{"compound": "rhombohedral BaTiH12Pt2", "space_group": "R-3", "method": "ML-r2SCAN+rVV10", "G [GPa]": 13.7}